Estimates for ideal, clean interfaces

compound  theory  remark  work of separation [J m⁻²]
AlB2-type ytterbium disilicide (11-20) deposited on tetragonal Nb4N5(001)  surrogate r2SCAN+rVV10  -  1.63
hexagonal molybdenum monocarbide (11-20) deposited on tetragonal copper gallium sulfide (103)  surrogate r2SCAN+rVV10  this method failed a lab check: work of separation  2.48
Fm-3m Fe3Al(110) on Pm-3m ScAl3(110)  surrogate r2SCAN+rVV10  -  3.36
tetragonal copper zinc germanium sulfide (110) deposited on cubic cadmium sulfide (110)  surrogate r2SCAN+rVV10  -  0.7
Fm-3m Cu(100) on Pm-3m LiTl(110)  surrogate r2SCAN+rVV10  -  2.08
orthorhombic disilicon dinitride oxide (110) deposited on orthorhombic palladium tetrafluoride (010)  surrogate r2SCAN+rVV10  -  2.92
cubic LiZn(100) deposited on monoclinic gallium oxide (100)  surrogate r2SCAN+rVV10  this method failed a lab check: work of separation  1.23
P42/mnm RuO2(101) on Fm-3m Pb(111)  surrogate r2SCAN+rVV10  -  1.13
interface between thallium(0001) and osmium dioxide (110)  surrogate r2SCAN+rVV10  this method has passed no lab check, and failed one on pairs that react  1.37
tetragonal manganese dioxide (100) deposited on orthorhombic GaO2H(100)  surrogate r2SCAN+rVV10  -  1.92
trigonal tantalum hemicarbide (01-11) deposited on hexagonal lithium peroxide (11-20)  surrogate r2SCAN+rVV10  this method failed a lab check: work of separation  4.12
interface between aluminum(111) and nickel germanide (111)  surrogate r2SCAN+rVV10  this method has passed no lab check, and failed one on pairs that react  2.08
rock-salt terbium monotelluride (100) deposited on tetragonal Cu2ZnSiTe4(001)  surrogate r2SCAN+rVV10  this method failed a lab check: work of separation  0.91
I41md NbAs(101) on R-3m NaYS2(0001)  surrogate r2SCAN+rVV10  this method failed a lab check: work of separation  0.32
tetragonal titanium aluminide (110) deposited on tetragonal copper indium diselenide (101)  surrogate r2SCAN+rVV10  this method failed a lab check: work of separation  1.87
P213 PdGa(111) on R3m ZrCl2(0001)  surrogate r2SCAN+rVV10  this method failed a lab check: work of separation  0.39
Cmcm VB(010) on I-42d CuBS2(101)  surrogate r2SCAN+rVV10  this method failed a lab check: work of separation  3.08
Pm-3m ZrRu(110) on P4/mmm CoPt(101)  surrogate r2SCAN+rVV10  -  4.55
I-4 Ni3P(110) on Fd-3m LiGa(110)  surrogate r2SCAN+rVV10  -  2.22
orthorhombic Gd3NbO7(010) deposited on tetragonal tribarium silicate (001)  surrogate r2SCAN+rVV10  -  1.21
orthorhombic titanium monosilicide (001) deposited on C15 HfMo2(100)  surrogate r2SCAN+rVV10  -  3.9
orthorhombic Ti6Ge5(110) deposited on orthorhombic OsAs2(010)  surrogate r2SCAN+rVV10  this method failed a lab check: work of separation  2.54
tetragonal scandium vanadate (100) deposited on trigonal platinum disulfide (0001)  surrogate r2SCAN+rVV10  -  0.34
P213 RhSi(100) on Pm-3m TiRu(100)  surrogate r2SCAN+rVV10  -  4.27
interface between titanium aluminide (101) and lead(II) oxide (001)  surrogate r2SCAN+rVV10  this method failed a lab check: a work of adhesion's change between two substrates  0.59
cubic zinc sulfide (110) deposited on rhombohedral RbNdSe2(10-14)  surrogate r2SCAN+rVV10  -  0.36
P-3m1 Ta2C(01-11) on P63mc MgTe(10-10)  surrogate r2SCAN+rVV10  this method failed a lab check: work of separation  1.16
β′-TaRu(101) deposited on cubic vanadium nitride (100)  surrogate r2SCAN+rVV10  -  3.2
hexagonal lithium arsenide (0001) deposited on cubic copper(I) chloride (100)  surrogate r2SCAN+rVV10  -  1.02
rhombohedral nickel subsulfide (10-11) deposited on hexagonal thulium(10-10)  surrogate r2SCAN+rVV10  -  3.42
Cmc21 BaMgF4(010) on R-3m RbSmS2(10-14)  surrogate r2SCAN+rVV10  -  0.66
body-centered tetragonal indium(110) deposited on cubic hafnium nitride (100)  surrogate r2SCAN+rVV10  -  1.37